About these data: all values are estimated by a machine-learned model of the named method and are neither calculated nor measured. Some random noise has been added.

For a Bi dopant on a Si site complexed with an Y dopant on a Si site (Bi(Si)–Y(Si)) in zinc-blende SiGe (an ordered alloy), we find the surrogate HSE06 hybrid DFT binding energy (positive if they attract) (between neutral defects) to be about 1.4 eV.
System: one vanadium atom in an interstitial position at the platinum digermanide (CaCl2 type)/silicon(001) interface (remark: an idealized interface); functional: surrogate r2SCAN meta-GGA; dopant segregation energy: -1.33 eV.
Turning to the (Sr<sub>Y</sub> + Ta<sub>i</sub>) complex in cubic Y<sub>2</sub>O<sub>3</sub> (Ia-3), the surrogate HSE06 hybrid DFT binding energy (positive if they attract) (between neutral defects) amounts to 4.9 eV.
For Ti on Si's site next to interstitial Au in 3C-SiC (F-43m), the pair binding energy (neutral pair from neutral constituents, > 0 is attractive) expected from surrogate HSE06 hybrid DFT is about 0.6 eV.
For the association energy (positive = bound) for neutral pair from neutral constituents for a complex of substitutional Co and substitutional Y (Co$_{Si}$–Y$_{Si}$) in diamond cubic silicon (Fd$\bar{3}$m), the surrogate HSE06 hybrid DFT value is about 1.9 eV.
[surrogate r2SCAN meta-GGA] The interfacial work of separation (both surfaces relaxed, impurity retained by the one that binds it more strongly) for the interface between palladium(001) and yttrium oxyfluoride (0001) (rhombohedral oxyfluoride type) containing an amount of H equivalent to 1.07 ML (remark: not checked against measurements) is 0.3 J/m².
The value we adopt for the surrogate HSE06 hybrid DFT binding energy of the complex (neutral pair from neutral constituents, energy cost of separating the pair) of a complex of interstitial molybdenum and a zirconium-on-indium substitution in indium phosphide (InP) is 0.66 eV.
In surrogate r2SCAN+rVV10, the relaxed interfacial work of separation associated with gold(111)/Nb-terminated niobium diboride (0001) (aluminium diboride type) with a sheet density of 8.0e14 Ti atoms per cm² between film and substrate (remark: this method has passed no lab check, and failed one on pairs that react) is about 4.1 J/m².
In surrogate HSE06 hybrid DFT, the binding energy E<sub>b</sub> for neutral defects (positive means attraction) associated with a substitutional bromine impurity at the oxygen site neighboring a substitutional nickel impurity at the hafnium site (Br<sub>O</sub>–Ni<sub>Hf</sub>) in monoclinic hafnium oxide is 6.15 eV.
The value we adopt for the surrogate HSE06 hybrid DFT binding energy (positive if they attract) (between neutral defects) of the complex formed by substitutional Ti on the Be site and substitutional Ta on the Be site in wurtzite beryllium oxide (P6_3mc, #186) is 0.2 eV.
Here the Eb for neutral defects (energy cost of separating the pair) for Y at the Cd position next to a Ru interstitial defect in zinc-blende CdTe is given by surrogate HSE06 hybrid DFT as about 1.7 eV.
Entry for a Nb–N defect pair (Nb$_{\mathrm{i}}$–N$_{\mathrm{i}}$) in HfSiO$_4$ (I4$_1$/amd, tetragonal): surrogate HSE06 hybrid DFT binding energy E$_b$ for neutral defects (isolated defects minus complex) = 6.2 eV.
